Estimated by a model fitted to DFT

## 4H-SiC, one C atom in an interstitial position with Cl substituting for Si as its nearest neighbour
ML-estimated HSE06 results
binding energy for E_F pinned at the valence band's top: -0.73 eV

## rutile TiO2, Se at an O site next to a Cl_i interstitial
surrogate HSE06 results
binding energy (positive if they attract) (Se_O(0) + Cl_i(0) → Se_O–Cl_i(0)): 0.12 eV

## zircon-type HfSiO4, Al on Hf's site next to Mg on Hf's site
surrogate HSE06 results
binding energy (positive if they attract) (Al_Hf(-1) + Mg_Hf(0) → Al_Hf–Mg_Hf(-1)): 0.88 eV

## β-Ga2O3, potassium substituting for gallium next to tin on the gallium site
estimated HSE06 results
association energy for K_Ga(-1) + Sn_Ga(+1) → K_Ga–Sn_Ga(0): 0.48 eV

## monoclinic HfO₂ (P2₁/c), interstitial vanadium paired with a Ba-for-Hf substitution
ML-HSE06 results
E_bind ((Ba_{Hf}-vanadiumᵢ)⁻ formed from Ba_{Hf}²⁻ + vanadiumᵢ⁺, isolated defects minus complex): 0.95 eV

## Hf0.5Zr0.5O2 in hafnia's polar orthorhombic form, with Hf and Zr in alternate (001) planes, nearest-neighbour configuration of Be on the Zr sublattice and substitutional Ba on the Hf site
surrogate HSE06 results
Fermi-level-dependent binding energy at the host's own trapped hole's level: 1.43 eV

## InGaZnO4 (P2/m), Hf on Zn's site next to Sb on Ga's site, an ordered alloy
ML-predicted HSE06 results
association energy for Hf_Zn(+2) + Sb_Ga(+2) + e⁻ → Hf_Zn–Sb_Ga(+3): -0.9 eV

## wurtzite ZnO, Be_i-Cu_i complex
estimated HSE06 results
pair binding energy for a Fermi level at the valence band's top: -1.51 eV

## bixbyite In2O3, Al at a site normally held by In directly beside one Ca atom in place of a host In atom
ML-estimated HSE06 results
complex binding energy for total charge +2: 0.31 eV

## cassiterite (SnO2), nearest-neighbour pair of one In atom in place of a host Sn atom and Sc at a site normally held by Sn
ML-estimated HSE06 results
fixed-charge binding energy for In_Sn(0) + Sc_Sn(+1) → In_Sn–Sc_Sn(+1): 0.81 eV

## zinc-blende Si₀.₅Ge₀.₅ (F-43m, cubic), Pd-for-Ge substitution adjacent to an interstitial vanadium atom, ordered arrangement of the alloy atoms
ML-DFT-HSE06 results
E_bind (Pd(Ge)⁻ + vanadiumᵢ⁺ ⇌ (Pd(Ge)-vanadiumᵢ)⁰, energy cost of separating the pair): 1.32 eV

## zinc-blende GaAs, interstitial Cr atom immediately neighbouring Nb at a site normally held by Ga
estimated HSE06 results
fixed-charge binding energy (q = +1): 0.54 eV